calcium gallium arsenide Ca$_3$Ga$_2$As$_4$ (space group #15) by ML-DFT (r2SCAN) (remark: without LO-TO splitting) => top optical phonon 273 cm⁻¹
platinum indium phosphide Pt$_3$InP$_7$ (space group #81) by ML-DFT (r2SCAN) (remark: without LO-TO splitting) => top optical phonon 492 cm⁻¹
BaSeO3 (space group R3m) by ML-r2SCAN+D4 (remark: without LO-TO splitting) => top optical phonon 741 cm⁻¹
strontium gallium phosphide Sr$_3$GaP$_3$ (space group #62) by ML-r2SCAN+rVV10 (remark: without LO-TO splitting) => top optical phonon 322 cm⁻¹
Co5Ir4 (space group P213) by ML-DFT (r2SCAN) (remark: without LO-TO splitting) => top optical phonon 274 cm⁻¹
GaF4 (space group R3c) by ML-r2SCAN+rVV10 (remark: without LO-TO splitting) => top optical phonon 741 cm⁻¹
calcium lanthanum tantalum oxide Ca$_2$LaTaO$_6$ (space group #7) by ML-DFT (r2SCAN) (remark: without LO-TO splitting) => top optical phonon 756 cm⁻¹
DyTlVAsO$_8$ (space group #15) by ML-DFT (r2SCAN) (remark: without LO-TO splitting) => top optical phonon 909 cm⁻¹
Sr$_5$Ge$_2$N$_6$ (space group #12) by ML-DFT (r2SCAN) (remark: without LO-TO splitting) => top optical phonon 731 cm⁻¹
CdGaSiP$_3$ (space group #20) by ML-HSEsol (remark: without LO-TO splitting) => top optical phonon 491 cm⁻¹
rhombohedral SmAlO$_3$ by ML-DFT (r2SCAN) (remark: without LO-TO splitting) => top optical phonon 780 cm⁻¹
vanadium tin molybdenum oxide VSn$_2$MoO$_8$ (space group #2) by ML-r2SCAN+U (remark: without LO-TO splitting) => top optical phonon 778 cm⁻¹
Ca$_5$Zr$_3$Ge$_7$TeO$_{28}$ (space group #6) by ML-r2SCANh (remark: without LO-TO splitting) => top optical phonon 855 cm⁻¹
Ba3TiSc2O9 (space group P-3m1) by ML-DFT (r2SCAN) (remark: without LO-TO splitting) => top optical phonon 701 cm⁻¹
MgZn2N2 (space group P-3m1) by ML-DFT (r2SCAN) (remark: without LO-TO splitting) => top optical phonon 478 cm⁻¹
CdCO$_3$ (space group #167) by ML-DFT (r2SCAN) (remark: without LO-TO splitting) => top optical phonon 1416 cm⁻¹
SrLaCuTe$_2$Se (space group #63) by ML-r2SCAN+rVV10 (remark: without LO-TO splitting) => top optical phonon 179 cm⁻¹
CdSn2B4 (space group C2/m) by ML-r2SCAN+rVV10 (remark: without LO-TO splitting) => top optical phonon 1089 cm⁻¹
NiP2Se6 (space group C2) by ML-r2SCAN+rVV10 (remark: without LO-TO splitting) => top optical phonon 496 cm⁻¹
radium thorium indium phosphide RaThInP$_3$ (space group #63) by ML-r2SCAN+rVV10 (remark: without LO-TO splitting) => top optical phonon 325 cm⁻¹
barium manganese oxide Ba$_2$MnO$_4$ (space group #139) by ML-r2SCAN+U (remark: without LO-TO splitting) => top optical phonon 472 cm⁻¹
MnZr4(PO4)6 (space group R-3) by ML-r2SCAN+U (remark: without LO-TO splitting) => top optical phonon 1255 cm⁻¹
ErHF (space group #166) by ML-r2SCAN+rVV10 (remark: without LO-TO splitting) => top optical phonon 1171 cm⁻¹
LiSi$_2$C$_5$ (space group #5) by ML-DFT (r2SCAN) (remark: without LO-TO splitting) => top optical phonon 1577 cm⁻¹